Rough figures, taken from calculations and perturbed at random

HfO2 [Pca21], Sr on Hf's site next to Y on Hf's site by approximate HSE06 → charge-conserving binding energy for Sr_Hf(0) + Y_Hf(-1) → Sr_Hf–Y_Hf(-1) -0.47 eV
B4 ZnO, Mg on Zn's site next to Na on Zn's site by approximate HSE06 (remark: a level of Na_Zn may be missing) → pair binding energy for a Fermi level at the conduction band's bottom 0.24 eV
SrTiO3 [I4/mcm], interstitial La with charge +3, tetragonal by approximate r2SCAN (remark: In r2SCAN a form with the displaced host atom further from the guest, or the host further rearranged, lies up to 0.8 eV below the lowest compact form) → migration barrier (in all three dimensions) 1.92 eV
SiGe, ordered as zinc blende (the real alloy is random), Sb_Si-F_i pair by approximate HSE06 (remark: F_i can rearrange into a lower defect) → charge-neutral pair binding energy 1.59 eV
wurtzite AlN, H at an interstitial site and a single Ga atom replacing Al on neighbouring sites by approximate HSE06 → ε(+1/-1) above the valence band maximum 3.35 eV
4H-SiC, interstitial C atom in the first coordination shell of P at a site normally held by C by approximate HSE06 (remark: P_C–C_i(0) is lower with its parts further apart) → binding energy (positive if they attract) (between neutral defects) 1.61 eV
CuAu-I ordered InGaAs2 [P-4m2], one Sn atom in place of a host In atom immediately neighbouring an empty Ga lattice site, an ordered alloy by approximate HSE06 (remark: Sn_In–v_Ga can rearrange into a lower defect; v_Ga can rearrange into a lower defect) → binding energy associated with Sn_In(+1) + v_Ga(-3) → Sn_In–v_Ga(-2) 0.84 eV
bixbyite In2O3, Al_i in the +3 charge state by approximate r2SCAN → migration energy (in all three dimensions) 1.56 eV
β-Ga2O3, interstitially diffusing N [+3] by approximate HSE06 → rate-limiting migration barrier (along [0 1 0]) 0.24 eV
wurtzite GaN [P63mc], In on Ga's site next to interstitial H by approximate HSE06 → association energy for In_Ga(0) + H_i(-1) → In_Ga–H_i(-1) -0.04 eV
α-quartz SiO2, C on the Si sublattice in the first coordination shell of N occupying one O site by approximate HSE06 (remark: C_Si–N_O(+2) has rearranged away from the named sites) → energy lowering upon pairing, C_Si(+1) + N_O(+1) → C_Si–N_O(+2) 1.43 eV
h-BN [P63/mmc], H interstitial and a single B atom replacing N side by side by approximate HSE06 → position of the +1/0 level above the VBM 0.91 eV
zinc-blende BAs, single Si atom replacing B in the first coordination shell of a vacant B site by approximate HSE06 → E_C − ε(0/-1) 1.05 eV
BeO [P63mc], vacancy-mediated Cd diffusion, wurtzite, on Be's site, paired with a vacancy of Be, charge -2 by approximate r2SCAN → migration barrier (within the (0 0 1) plane) 2.68 eV
Hf0.5Zr0.5O2 in hafnia's polar orthorhombic form, with Hf and Zr in alternate (001) planes, 1NN complex of substitutional N on the O site with W occupying one Hf site by approximate HSE06 (remark: a level of N_O–W_Hf may be missing) → binding energy with pair and constituents neutral 2.54 eV
hexagonal La2O3, Ge_La-Si_La pair by approximate HSE06 → transition level above valence band (+2/0) 3.47 eV
AlAs [F-43m], S(As) diffusing via V(As) with charge +2, zinc-blende by approximate r2SCAN (remark: The guest and the vacancy have formal charges of one sign, so they may repel, and be kept together only by the definition) → migration barrier (in all three dimensions) 2.3 eV
rutile SnO2 [P42/mnm], tin vacancy by approximate HSE06 (remark: the host may rearrange around v_Sn(-1); v_Sn can rearrange into a lower defect) → thermodynamic -1/-3 level above the valence band 2.22 eV
ZrO2, diffusing Si interstitials in the +4 charge state, tetragonal by approximate r2SCAN (remark: The lowest form's or the saddle's largest moves, in the smaller cell and then in HSE06, add up to over 0.8 Å, so HSE06's value is less sure) → kinetic barrier to long-range diffusion (in all three dimensions) 2.65 eV